Estimates, from a fitted model

# ML-estimated total thermal conductivity [W/(m K)]; ML-estimated Debye temperature θ_D [kelvin]; ML-estimated melting point [kelvin]
RbCa2Ta3S10 is 0.94 219 1358
Tl2NaI3 is 0.283 109 636
Zn0.84Be0.16S is 5.6 367 1724
Ba1.9La0.001F1.1 (Fm-3m) is 6.5 148 1144
Ca4.81Nd0.19P3O12F is 2.01 546 1937
InSr3Rb3N4 is 1.52 226 1118
DySiSb is 13.2 304 1590
Zr0.97Rb0.03Br2.87 (P6_3/mcm) is 2.13 145 837
Rb2Ta2P7HO24 is 2.28 343 1136
W2Sn6Yb6O27 is 3.79 437 2032
BeGeP2 is 56 554 1633
Ag3As0.79Sb0.21S3 is 0.286 136 747
TeHgGa2Se3 is 0.98 196 1115
La2RbF7 is 2.14 305 1384
Cu0.405Cs0.045Ag0.5InTe2 is 1.25 170 998
AgTi2P2.4As0.6O12 is 2.30 510 1301
Ir4Cu3SrO12 (Im-3) is 4.44 387 1510
Ti3Yb4O12 is 3.11 498 2337
InH3P1.98I0.02O8 (P-1) is 2.53 398 933
K4Cl2O is 1.40 243 871
O0.5S0.5 (P3_121) is 4.10 214 315
Cd2ZnSb2 is 1.16 166 773
Rb3Ge2P5S18 is 1.09 211 812
Tb0.005Sr1.995Nb2Te7 is 0.61 163 1343